## LiTa2S4 in #227, (100) slab
an ML model of the study of adsorption in HSE06+D4 (starting from r2SCAN+rVV10's structures) results
ΔE_ads of H (HSE06-D4): -0.2 eV

## Al5Zn28Cd2Ga9 in #123, (100) slab
an ML model of the study of adsorption in HSE06+D4 (starting from r2SCAN's structures) results
CO adsorption energy (HSE06+D4): -0.5 eV

## Zr9O2W4 in #165, (11-20) slab
ML-RPBE results
E_ads(H) from RPBE: -1.0 eV

## Pr3Ni in #62, (010) slab
ML-r2SCAN results
meta-GGA (r2SCAN) adsorption energy for *N: -2.4 eV

## Zr2ReAl3 in #194, (10-12) slab
ML-RPBE results
E_ads(H) from RPBE: -0.8 eV

## Mg3Ni5 in #65, (221) slab
ML-BEEF-vdW, on RPBE's structures results
S adsorption energy (BEEF-vdW): -2.4 eV

## InSn2Se3 in I4/mmm, (001) surface
ML-RPBE results
E_ads(H) from RPBE: 0.7 eV

## TmMn6Ge6 in #191, (11-20) slab
ML-r2SCAN results
OH adsorption energy (r2SCAN): -1.5 eV

## V2Fe3Zn in #123, (112) slab
ML-RPBE results
adsorption energy of OH calculated with the RPBE functional: -1.3 eV

## Cu2ZnAl2 in Pmmn, (001) surface
ML-BEEF-vdW, on RPBE's structures results
O adsorption energy (BEEF-vdW): -0.8 eV

## Co2OsN in #194, (10-10) slab
ML-RPBE results
adsorption energy of OH calculated with the RPBE functional: -0.2 eV

## CrPd12Pt3 in #123, (110) slab
ML-RPBE results
E_ads(N) from RPBE: 0.0 eV